Machine-learning estimates, not calculations

Compound & Functional & Remark & Work of separation [J/m²] \\
\hline
NbSi$_{2}$(10$\bar{1}$0)/BAsO$_{4}$(100) stack & ML-estimated r²SCAN+rVV10 & this method failed a lab check: work of separation & 1.9 \\
Fm-3m TaN(100) on P42/mnm RuO2(100) & ML-estimated r²SCAN+rVV10 & - & 4 \\
Pd$_{4}$S(100)/CdP$_{2}$(100) stack & ML-estimated r²SCAN+rVV10 & this method failed a lab check: work of separation & 2.4 \\
NbSb$_{2}$(10$\bar{1}$)/AlInP$_{2}$(100) [zincblende (110)] stack & ML-estimated r²SCAN+rVV10 & this method failed a lab check: work of separation & 0.9 \\
AlSb(111)B/ZnTe(111)B stack & ML-estimated r²SCAN+rVV10 & - & 0.7 \\
Pnma Pt2Ge3(001) on Cmcm BaPdS2(010) & ML-estimated r²SCAN+rVV10 & this method failed a lab check: work of separation & 1.2 \\
R3m Sb2TeSe2(0001) on Fm-3m HfO2(111) & ML-estimated r²SCAN+rVV10 & - & 0.3 \\
P6/mmm ZrB2(10-11) on I-4 Ni3P(101) & ML-estimated r²SCAN+rVV10 & - & 3.8 \\
P63/mmc Ru(10-11) on P-3m1 Tm2O2S(0001) & ML-estimated r²SCAN+rVV10 & this method failed a lab check: work of separation & 2 \\
ScS(100)/BaPd(111) stack & ML-estimated r²SCAN+rVV10 & - & 0.8 \\
P42/n Zr3Si(110) on Fm-3m Pt(110) & ML-estimated r²SCAN+rVV10 & - & 6.2 \\
Fm-3m ZrC(100) on Pm-3m YPt3(100) & ML-estimated r²SCAN+rVV10 & - & 3.5 \\
TaB$_{2}$(10$\bar{1}$1)/MoSi$_{2}$(101) stack & ML-estimated r²SCAN+rVV10 & - & 3.8 \\
Ta(111)/Al(100) stack & ML-estimated r²SCAN+rVV10 & - & 4.1 \\
Ir(100)/orthorhombic BaTiO$_{3}$(010) stack & ML-estimated r²SCAN+rVV10 & this method failed a lab check: work of separation & 1.7 \\
R3m CsGeI3(11-20) on Fm-3m AgBr(100) & ML-estimated r²SCAN+rVV10 & - & 0.3 \\
K$_{2}$Se(110)/Sb$_{2}$S$_{3}$(101) stack & ML-estimated r²SCAN+rVV10 & - & 0.4 \\
Be$_{2}$C(111)/cubic BN(100) stack & ML-estimated r²SCAN+rVV10 & - & 3.2 \\
P42/nmc Nb4O5(201) on I4/mmm WSi2(110) & ML-estimated r²SCAN+rVV10 & - & 2.5 \\
SnF$_{3}$(100)/BaZnO$_{2}$(01$\bar{1}$2) stack & ML-estimated r²SCAN+rVV10 & - & 1.3 \\
ZrB$_{2}$(10$\bar{1}$1)/PdSb$_{2}$(111) stack & ML-estimated r²SCAN+rVV10 & - & 2.6 \\
InPS$_{4}$(100)/Ge$_{4}$As$_{2}$Te$_{7}$(0001) stack & ML-estimated r²SCAN+rVV10 & - & 0.2 \\
Fm-3m Au(111) on Pnma IrGe(011) & ML-estimated r²SCAN+rVV10 & - & 2 \\
Ta$_{4}$AlC$_{3}$(0001)/ZrRh$_{3}$(111) stack & ML-estimated r²SCAN+rVV10 & - & 5.2 \\